{"compound": "Co(0001) bonded to HfO2(110) (polar orthorhombic hafnia type)", "method": "ML-r2SCAN+rVV10 with HSE06 band edges", "φ_Bn [eV]": 2.76}
{"compound": "Cs2NbWO6", "space_group": "Fm-3m", "system": "neutral tungsten monovacancy, W-rich regime", "method": "ML-r2SCAN+U", "formation energy [eV]": 3.14}
{"compound": "CaTa3Zn6Pd2Rh", "space_group": "P4/mmm", "method": "ML-DFT-r2SCAN", "electrical resistivity at 300 K [uOhm cm]": 28.6}
{"compound": "Zr–Y–Bi–O glass (16.8 at.% Zr, 11.4 at.% Y, 8.4 at.% Bi and 63.4 at.% O)", "method": "ML-DFT-r2SCAN", "remark": "a learned potential made the glass", "low-frequency dielectric constant": 23.3}
{"compound": "Si–Ge–Ca–O glass (16.6 at.% Si, 14.5 at.% Ge, 3.4 at.% Ca and 65.5 at.% O)", "method": "ML-r2SCAN+rVV10", "remark": "a learned potential made the glass", "formation energy E_f [eV/atom]": -2.47}
{"compound": "Mg2NiIr4Si3", "space_group": "P-4m2", "method": "ML-DFT-r2SCAN", "ω_p [eV]": 3.13}
{"compound": "AgAsSe glass (atomic ratio Ag:As:Se = 12:23:65)", "method": "ML-r2SCAN with HSE06's shift", "remark": "a learned potential made the glass; this method failed a lab check", "estimated Tauc bandgap E_g [eV]": 1.11}
{"compound": "amorphous SiO2/HfO2 with a dipole layer of Y oxide", "method": "ML-DFT-r2SCAN", "remark": "a learned potential made the glass; this method failed a lab check; the HfO2 is largely crystalline", "V_t shift [V]": -0.389}
{"compound": "Ca–Ga–Te–Nb–O glass (11.3 at.% Ca, 11 at.% Ga, 8.7 at.% Te, 6.8 at.% Nb and 62.2 at.% O)", "method": "ML-DFT-r2SCAN", "remark": "a learned potential made the glass", "low-frequency dielectric constant": 15.3}
{"compound": "RbPa3O8(01-11) surface", "space_group": "P-3m1", "system": "from the bulk band edges", "method": "ML-DFT-HSE06", "VBM depth below vacuum [eV]": 6.79}
{"compound": "K3Cu3Ta2Se8", "space_group": "C2/c", "method": "ML-r2SCAN+rVV10", "E_f [eV/atom]": -0.95}
{"compound": "Al–Ta–La–Si–O glass (20.1 at.% Al, 7.3 at.% Ta, 6.6 at.% La, 2.6 at.% Si and 63.4 at.% O)", "method": "ML-DFT-r2SCAN", "remark": "a learned potential made the glass", "energy of formation [eV/atom]": -3.22}
{"compound": "Bi2NiO6", "space_group": "P4_2/mnm", "system": "bismuth self-interstitial", "method": "ML-DFT-HSE06", "remark": "further charges may be stable", "trap level E_t − E_v (+/0) [eV]": 0.89}
{"compound": "TiWO5", "space_group": "Pnma", "method": "ML-HSE06 with spin-orbit coupling where it matters", "conduction-band effective mass [m_e]": 0.75}
{"compound": "TiN(100) [Fm-3m] on AlF3(01-12) [R-3c]", "method": "ML-r2SCAN+rVV10 with HSE06 band edges", "remark": "this method failed a lab check", "φ_Bn [eV]": 1.82}
{"compound": "FePS", "space_group": "P2_1/c", "system": "nitrogen-on-sulfur substitution", "method": "ML-r2SCAN with HSE06 band edges", "remark": "further charges may be stable", "trap level E_t − E_v (0/-) [eV]": 0.82}